Estimates for ideal, clean interfaces

ML-predicted r²SCAN+rVV10 run on Sc5Ge3(10-10) (P63/mcm)/Zr(10-11) (P63/mmc) stack finished: work of separation = 3.01 J/m²
ML-predicted r²SCAN+rVV10 run on ZrC(100) (Fm-3m)/SnSe(100) (Pnma) stack (remark: this method failed a lab check: work of separation) finished: work of separation = 0.73 J/m²
ML-predicted r²SCAN+rVV10 run on CoSi(111) (P213)/TiO2(101) (P42/mnm) stack (remark: this method failed a lab check: work of separation) finished: work of separation = 1.61 J/m²
ML-predicted r²SCAN+rVV10 run on WC(10-10) (P-6m2)/SrSe(100) (Fm-3m) stack (remark: this method failed a lab check: work of separation) finished: work of separation = 0.83 J/m²
ML-predicted r²SCAN+rVV10 run on Ir(100) (Fm-3m)/Co(100) (Fm-3m) stack finished: work of separation = 5.17 J/m²
ML-predicted r²SCAN+rVV10 run on Pb(100) (Fm-3m)/Sr3GeO(100) (Pnma) stack (remark: this method failed a lab check: work of separation) finished: work of separation = 0.95 J/m²
ML-predicted r²SCAN+rVV10 run on Bi2Te3(0001) (R-3m)/Sb2Te2Se(0001) (R-3m) stack finished: work of separation = 0.31 J/m²
ML-predicted r²SCAN+rVV10 run on Pnma ZrPtGe(100) on Fm-3m HfO2(110) (remark: this method failed a lab check: work of separation) finished: work of separation = 2.85 J/m²
ML-predicted r²SCAN+rVV10 run on NbGa3(101) (I4/mmm)/TmAu(110) (Pm-3m) stack finished: work of separation = 2.59 J/m²
ML-predicted r²SCAN+rVV10 run on CuSe2(010) (Pnnm)/ScS(100) (Fm-3m) stack finished: work of separation = 1.22 J/m²
ML-predicted r²SCAN+rVV10 run on Pd3S(111) (Cmcm)/NaI(100) (Fm-3m) stack (remark: this method failed a lab check: work of separation) finished: work of separation = 0.77 J/m²
ML-predicted r²SCAN+rVV10 run on Bi(0001) on SrSnO3(001) (orthorhombic perovskite structure) (remark: this method failed a lab check: a work of adhesion's change between two substrates) finished: work of separation = 0.58 J/m²